Estimates for ideal, clean interfaces

At the estimated r2SCAN+rVV10 level, TiAl (101) on an OsO$_{2}$ (101) substrate (remark: this method has passed no lab check, and failed one on pairs that react) shows a work of separation of 4.8 J/m².
According to estimated r2SCAN+rVV10, Im-3m Na(110) on Pm-3m YPt3(110) has a work of separation of 2.2 J/m².
At the estimated r2SCAN+rVV10 level, hexagonal Sc$_{5}$Ge$_{3}$ (10$\bar{1}$0)/tetragonal TiH$_{2}$ (101) shows a work of separation of 2.2 J/m².
According to estimated r2SCAN+rVV10, hexagonal Nb$_{3}$Se$_{4}$ (11$\bar{2}$0)/rock-salt CdO (100) (remark: this method failed a lab check: work of separation) has a work of separation of 0.8 J/m².